{"compound": "Tm(OH)2Br", "space_group": "Pnma", "method": "ML-r2SCAN+D4", "energy of formation [eV per atom]": -2.2}